Rough figures, taken from calculations and perturbed at random.

Approximate DFT-r2SCAN | crystalline Cr on amorphous Al2O3 (remark: a learned potential made the glass) | rigid work of separation | 3.13 J/m2
Going by approximate r2SCAN+rVV10 with HSE06 band edges, the valence band offset Ev(MoSe2) − Ev(Mg(OH)2) for the 2D heterostructure magnesium hydroxide/molybdenum diselenide (remark: this method failed a lab check: barrier for holes) should be about 0.16 eV.
The table lists the approximate r2SCAN+rVV10 with HSE06 band edges valence band offset Ev(In2Se3-oct) − Ev(SnS2) for the 2D heterostructure tin disulfide/In2Se3-oct (remark: this method failed a lab check: barrier for holes) as 0.69 eV.
The approximate DFT-r2SCAN result for the migration energy barrier Em parallel to the (0 0 1) plane of Mn interstitial migration in rhombohedral LiTaO3 (+3 charge state, unpaired electrons: 4) is 1.95 eV.
Property: conduction band offset Ec(Si) − Ec(Si0.34375Ge0.65625); system: the Si0.34375Ge0.65625/silicon interface on Si(110); approximate HSE06 + SOC value: about -0.06 eV.
In approximate DFT-HSE06, the association energy (Fermi energy at mid-gap, positive means attraction) associated with substitutional K on the Sn site neighboring substitutional Na on the Sn site (K(Sn)–Na(Sn)) in α-SnO (P4/nmm) is -0.5 eV.
We report the approximate DFT-HSE06 association energy (Ge(Zr)^{+} + Nb(Zr)^{+} ⇌ (Ge(Zr)–Nb(Zr))^{2+}, positive means attraction) for substitutional Ge on the Zr site neighboring substitutional Nb on the Zr site (Ge(Zr)–Nb(Zr)) in monoclinic ZrO2 (P21/c) as about 0.4 eV.
Our approximate DFT-HSE06 estimate of the association energy (neutral pair from neutral constituents, positive means attraction) for As on Si's site next to interstitial C in diamond cubic Si (Fd-3m) is about 0.2 eV.
For substitutional O on the S site neighboring substitutional Re on the Mo site (O(S)–Re(Mo)) in 2H-MoS2, the minimum energy found with respect to the nearest pair for charge +1 and defect–defect distance 3.98 Å at the approximate DFT-r2SCAN level of theory is -0.16 eV.
At the approximate DFT-HSE06 level, the energy barrier for migration along [0 1 0] for P migration by the interstitial mechanism in Ga2O3 (C2/m, β-phase, charge +5) (remark: In r2SCAN a form with the displaced host atom further from the guest, or the host further rearranged, lies up to 0.2 eV below the lowest compact form) is 2.39 eV.
Method: approximate DFT-r2SCAN; property: upper limit on E_mig for 3D diffusion; structure: vacancy-mediated B diffusion on the Al sublattice in wurtzite AlN (-3 charge state); value: about 2.26 eV.
Density functional theory with approximate r2SCAN+rVV10 with HSE06 band edges puts the valence band offset Ev(KAs) − Ev(InP) for indium phosphide (110) with a KAs(010) overlayer at about 0.70 eV.
The association energy (Fermi energy at mid-gap, positive means attraction) for substitutional Al on the Si site neighboring a missing Si atom (Al(Si)–V(Si)) in 3C-SiC (F-43m) (remark: Al_Si–v_Si(-1) can rearrange into a lower defect; Al_Si–v_Si can rearrange into a lower defect; v_Si can rearrange into a lower defect), according to approximate DFT-HSE06, is -0.1 eV.
For substitutional F on the O site neighboring substitutional Nb on the Hf site (F(O)–Nb(Hf)) in monoclinic HfO2 (P21/c), we find the approximate DFT-HSE06 association energy (neutral pair from neutral constituents, positive means attraction) to be about 1.5 eV.
This section concerns substitutional Si on the Ge site neighboring substitutional Si on the Ge site (Si(Ge)–Si(Ge)) in rutile GeO2, whose association energy (Fermi energy at the valence band edge, positive means attraction) in approximate DFT-HSE06 is about 0.1 eV.
In this work, the metastable (+/0) thermodynamic transition level above the valence band edge for substitutional N on the O site neighboring substitutional Si on the Zr site (N(O)–Si(Zr)) in monoclinic ZrO2 at the approximate DFT-r2SCAN level is about 1.96 eV.
Question: For Cu as an interstitial at the interface of GaAs on Ge(110) (1.46×10¹⁴ per cm²) (remark: another sort of site lies lower), what is the transfer energy from bulk Ge to bulk GaAs in approximate DFT-r2SCAN? Answer: about 0.20 eV.
Modelling Ag interstitial migration in ordered crystalline InGaZnO4 (+1 charge state) with approximate DFT-r2SCAN, one finds that the upper limit on E_mig for (0 0 1) in-plane diffusion is about 0.6 eV.
